formula & space group & functional & interband ε2 (1.25 eV) \\
\hline
Nb$_2$HfScN$_4$ & R3m & ML-r²SCAN & 26.9 \\
La$_3$Sc$_5$S & P6$_3$/mcm & ML-r²SCAN & 29.9 \\
Ir$_4$LaSi$_2$ & P4$_2$/mnm & ML-r²SCAN & 21.2 \\
Y2OsRh4B4 & Fmmm & ML-r²SCAN & 30.8 \\
Sn$_4$Zr$_{10}$P$_3$ & I4/mmm & ML-r²SCAN & 26.0 \\
CoCaC & P4$_2$/mmc & ML-r²SCAN & 16.7 \\
Rh$_{10}$Pt$_4$Ru$_3$Pd$_6$V$_3$ & P$\bar{6}$m2 & ML-r²SCAN & 65 \\
ZnPtSe2 & P2/m & ML-r²SCAN & 6.8 \\
BaCa$_2$Ga$_4$GePd & Pm & ML-r²SCAN & 20.8 \\
RuGa$_2$La$_2$Ca$_4$ & C2/m & ML-r²SCAN & 24.0 \\
CaLaZnP$_3$Pd$_4$ & P$\bar{1}$ & ML-r²SCAN & 16.5 \\
Cu$_3$Zn$_2$ & Cmce & ML-r²SCAN & 10.8 \\
Fe$_3$Mn$_7$Ta$_{28}$Tm$_2$Si$_{12}$ & P4/mmm & ML-r²SCAN & 35.0 \\
ZrNbSc$_2$ & P4/mmm & ML-r²SCAN & 31.2 \\
Pd$_2$Sr$_2$Ba & C2/c & ML-r²SCAN & 18.1 \\
Rh$_4$LaSc$_3$ & P4/mmm & ML-r²SCAN & 25.2 \\
Mg5In4 & I4/mmm & ML-r²SCAN & 47.7 \\
La$_2$Mn$_2$Ca$_2$Sr & R$\bar{3}$m & ML-r²SCAN & 24.1 \\
Ni$_2$NbTeSe$_2$ & R3m & ML-r2SCAN+rVV10 & 8.4 \\
Co$_5$FeTi$_2$Ta$_2$Zr$_3$ & Amm2 & ML-r²SCAN & 37.2 \\
Mg$_6$CaGe & Amm2 & ML-r²SCAN & 43.8 \\
InCoLa$_3$ & Fmmm & ML-r²SCAN & 32.0 \\
Sn$_2$GaAl$_6$ & C2/m & ML-r²SCAN & 65 \\
Ca6Rh2Au & P-31m & ML-r²SCAN & 22.8 \\